# Approximate values from a learned model for possibly hypothetical materials (not calculations)

[ML-DFT-r2SCAN] La6Mg5Sb (Cmmm) (remark: without LO-TO splitting): highest zone-center phonon frequency = 211 cm⁻¹
[ML-DFT-r2SCAN] Rb3K4AgF8 (No. 12) (remark: without LO-TO splitting): highest zone-center phonon frequency = 299 cm⁻¹
[an ML model of a dielectric-dependent hybrid+SOC] BaZrO3/Ba0.5Pb0.5Zr0.5Sn0.5O3 on Sr0.5Pb0.5Zr0.75Ti0.25O3(001) (remark: this method failed a lab check): electron barrier from the first layer into the second = -0.18 eV
[ML-r²SCAN+rVV10] Ba2MgAs2 (Cmc21), (010) surface, from the bulk band edges: ionization potential = 3.03 eV
[ML-r²SCAN+rVV10] VAg3H22C13S3O3 (R3m): bulk modulus = 17.3 GPa
[ML-DFT-r2SCAN] ScTaN2 (No. 160): bulk modulus = 288 GPa
[ML-DFT-r2SCAN] Al2Ge2O7 (C2/c), temperature: 300: mean lattice thermal conductivity with one isotope of each element at 300 K by the Boltzmann equation in r2SCAN = 12.1 W/(m K)
[ML-DFT-r2SCAN] KCaMgAlSi4O12 (No. 5): predicted band gap = 5.78 eV
[ML-DD-RSH-CAM] Lu2WO6 (No. 19), H interstitial defect (remark: further charges may be stable): transition level above valence band (0/-1) = 5.61 eV
[ML-DFT-HSE06] YVBi2S4O2 (No. 147): electronic permittivity = 8.2
[ML-r²SCAN with HSE06 band edges] LaCu2 on top of AlGaN2(000-1) (remark: this method failed a lab check): electron barrier = 2.26 eV
[ML-r²SCAN+rVV10 with HSE06 band edges] monolayer SnSe2 on PtTe (remark: this method failed a lab check): electron barrier = 0.17 eV
[ML-r²SCAN and HSE06] Li2EuSiSe4 (I-42m): static dielectric constant = 9.9
[ML-DFT-r2SCAN] MoScO4 (No. 65): static dielectric constant = 64.8
[ML-DFT-HSE06] Na2Pb3PuSe6 (No. 12): electronic permittivity = 9.1
[ML-BEEF-vdW, on RPBE's structures] (401) Sr2Pd2Ga surface (No. 12): adsorption energy of H by BEEF-vdW = -0.34 eV